Surrogate-model predictions

formula & functional & remark & interfacial work of separation [J m-2] \\
\hline
chromium disilicide (10$\bar{1}$0) covered by TiPtSn(110) & ML-estimated r2SCAN+rVV10 & - & 3.6 \\
tantalum carbide (100) covered by Ti$_{3}$AlC(100) & ML-estimated r2SCAN+rVV10 & - & 2.9 \\
SmRh(100) covered by LuMg(100) & ML-estimated r2SCAN+rVV10 & - & 3.9 \\
molybdenum diphosphide (010) covered by HoMg(110) & ML-estimated r2SCAN+rVV10 & - & 2.8 \\
AuSn(0001) covered by vanadium(110) & ML-estimated r2SCAN+rVV10 & - & 3.3 \\
Fm-3m TbAs(100) on I4/mmm TiH2(112) & ML-estimated r2SCAN+rVV10 & - & 1.4 \\
Pm-3m TmMg(100) on Fm-3m Fe3Al(100) & ML-estimated r2SCAN+rVV10 & - & 3.1 \\
aluminum antimonide (111)B covered by vanadium aluminum carbide (0001) & ML-estimated r2SCAN+rVV10 & this method failed a lab check: work of separation & 3.3 \\
P63/mmc Tl(10-11) on Fm-3m Au(100) & ML-estimated r2SCAN+rVV10 & - & 1.7 \\
cadmium(0001) covered by Ti$_{3}$AlC(111) & ML-estimated r2SCAN+rVV10 & - & 2.4 \\
copper indium telluride (001) covered by barium aluminate (0001) & ML-estimated r2SCAN+rVV10 & - & 0.5 \\
P6222 NbGe2(10-10) on I4/mcm BaTe2(112) & ML-estimated r2SCAN+rVV10 & this method failed a lab check: work of separation & 1.6 \\
titanium hydride (112) covered by hafnium nitride (100) & ML-estimated r2SCAN+rVV10 & - & 1.9 \\
RbLaSe$_{2}$(10$\bar{1}$4) covered by NbPd$_{3}$(101) & ML-estimated r2SCAN+rVV10 & this method failed a lab check: work of separation & 1.7 \\
strontium sulfide (100) covered by platinum manganese (001) & ML-estimated r2SCAN+rVV10 & this method failed a lab check: work of separation & 1 \\
calcium cyanamide (11$\bar{2}$0) covered by calcium zirconate (010) & ML-estimated r2SCAN+rVV10 & - & 1.1 \\